Estimates, from a fitted model

Columns: ML-estimated melting point [K]; ML-estimated mean atomic volume [Å³ per atom]
As₂Rh₃Se₂ 1300 17.03
GaCl 440 25.6
Li₂ZnSiSe₄ 1100 22.5
Li0.26Ag0.74GaSe2 [I-42d] 1100 23.8
TlCrTe₂ 1100 27.6
Ag₂Ge(AsO₃)₂ 850 13.96
BrCl 220 30.6
Cs₅LaHfF₁₂ 1100 22.0
NdMn₅ [#191] 1400 16.27
EuNi4Au2 1400 15.50
PbNCl 780 21.3
Cs₃NiH₅ 690 22.5
NiRh₃ 1900 13.17
KHgCl3 [Pm-3m] 620 28.7
Ce7Mg3Ge7 1600 25.1
RbAuI₄ 610 41.0
Cs₃LiDyCl₇ 990 31.0
PtPr₂ 1500 27.3
Cs₉EuSb₄Br₂₄ 860 38.7
Rb₃Li₂Ga₃F₁₄ 930 14.10
Pr₂₆Zn₈Sn₉ [#127] 1300 29.6
ZnCdGeS₄ [#40] 1200 22.4
Rb₁.₅₆Cs₀.₄₄TeBr₆ 930 35.5
K₀.₃₅Rb₀.₆₅Br 900 39.4